Machine-learning estimates, not calculations

Formula	System	Functional	Remark	Transition level above valence band (-1/-2) [eV]
monoclinic HfO2	Nb on Hf's site next to Se on O's site	ML-predicted HSE06	shallow levels aren't counted	5.58